Crystal, Symmetry, Functional, Linear-in-k valence-band spin-splitting parameter [eV Å]
AlOF, P21/c, ML-r²SCAN + spin-orbit coupling, 0.000
AsRbS4Si, P21/m, ML-r²SCAN + spin-orbit coupling, 0.000
C10H12N2O10Mg2, P-4m2, ML-r²SCAN + spin-orbit coupling, 0.000
molybdenum nitride trichloride, P-1, ML-r²SCAN + spin-orbit coupling, 0.000
O7Pa2Sr2, Imma, ML-r²SCAN + spin-orbit coupling, 0.000
Cd6H9N7Te3, P-1, ML-r²SCAN + spin-orbit coupling, 0.000
Ba2ZnZrTe5, Cmc21, ML-r²SCAN + spin-orbit coupling, 0.180
BaO2Sn, P21/c, ML-r²SCAN + spin-orbit coupling, 0.000